Estimates, from a fitted model

# ML-estimated high-frequency dielectric constant; ML-estimated highest phonon frequency [THz]
Al₀.₅₆Ga₀.₄₁Ge₀.₀₀₃NSn₀.₀₂₇, 4.5 23.5
NaNbPdO5, 5.3 23.7
La₂Se₇Ti₂, 12 8.37
Cd0.89Ni0.11S, 5.8 9.53
As₇In₃Mn₄Sr₂, 12 7.22
B₄Bi₂Se₉, 8 24.1
Ca5Sb4, 10 6.61
BrCo, 4.9 7.44
B₃BiTe₆, 11 23.3
Pb₁.₈₃Mg₀.₂Nb₁.₈O₆.₃₉, 5.7 26.1
Al₀.₅₂In₀.₄₈N, 5.0 22.5
KDySe2 (R-3m), 5.1 5.50
Sr2Fe2F5, 2.8 12.5
Cd₄Mg₃Se₄Te₃, 5.6 8.77
EuMn₂N₂ (P-3m1, #164), 11 15.7
Al₀.₆₄Tl₀.₀₀₅₂In₀.₁₂₄₈Ga₀.₂₃N, 4.6 24.0